Estimated by a model fitted to DFT

estimated HSE06 gives Te migration by the interstitial mechanism in ZrO2 (P42/nmc) (tetragonal, charge 0) a migration barrier of 1.05 eV.
surrogate HSE06 predicts that Sb migration by the interstitial mechanism in ZnSe (F-43m) (zinc-blende, charge +1) has a hopping barrier for long-range diffusion of 0.66 eV.
estimated r2SCAN gives substitutional Na on the Mo sublattice diffusing with a Mo vacancy in bcc Mo a hopping barrier for long-range diffusion of 1.58 eV.
ML-estimated HSE06 predicts that the +2 state of diffusing Mn interstitials in wurtzite AlN has an energy barrier for diffusion (excluding formation) of 1.8 eV.
ML-estimated r2SCAN predicts that Ru interstitial carrying total charge +4 in SiC (F-43m) (3C) has a migration enthalpy of 3.48 eV.
surrogate HSE06 gives Sb atom at an interstitial site, q = -1 in LiTaO3 (R3c) (rhombohedral) an activation energy for migration of 0.77 eV.
ML-r2SCAN gives interstitial Mn diffusion in Al2O3 (C2/m) (θ-phase, charge +4) a kinetic barrier to long-range diffusion of 1.54 eV.
surrogate r2SCAN gives Ar in interstitial configuration, q = 0 in hafnon, HfSiO4 a rate-limiting migration barrier of 0.18 eV.
surrogate r2SCAN gives interstitially diffusing Ru with charge +2 in In0.5Ga0.5As, with In and Ga in alternate (001) planes (the real alloy is mostly random) a long-range migration barrier of 0.87 eV.
ML-predicted r2SCAN gives S atom at an interstitial site, q = -2 in ZnTe (zinc-blende) a migration barrier of 1.2 eV.
ML-r2SCAN predicts that interstitial N diffusion in Nb (Im-3m) (bcc) has a long-range migration barrier of 1.25 eV.
ML-predicted HSE06 gives vacancy-mediated Si diffusion in C (Fd-3m) (diamond-cubic, on C's site, paired with a vacancy of C, charge -1) a rate-limiting migration barrier of 7.56 eV.